# Properties predicted by machine learning for possibly hypothetical materials

ML-r2SCAN run on Pd48GeP15 in Cm, monoclinic finished: intrinsic resistivity at 300 K = 73 micro-ohm cm
ML-r2SCAN+rVV10 with HSE06 band edges run on Th(111)/Mg2NF(100) stack (remark: this method failed a lab check) finished: Ec − EF at the interface = 0.95 eV
ML-r2SCAN run on Cu3Si3Sn6Ru7Rh3 in P2_1/m, monoclinic finished: predicted band gap = 0.00 eV
ML-r2SCAN run on GaIn(PSe4)2 in I-4m2, tetragonal, at T = 300 K finished: kL (no isotope scattering) = 0.78 W/(m K)
ML-r2SCAN+U run on InNpBr5 in C2/c, monoclinic finished: hole mass = 1.77 m0
ML-r2SCAN+rVV10 with HSE06 band edges run on CaTi2O4(001)/In2Si2O7(010) stack (remark: this method failed a lab check) finished: Ec − EF at the interface = 0.50 eV
ML-r2SCAN run on MnInGaS4 in P3m1, trigonal, (11-20) surface finished: specific surface energy = 0.49 J m⁻²
ML-r2SCAN run on CsAcMo2O8 in P-3m1, trigonal finished: hole mass = 5.8 m0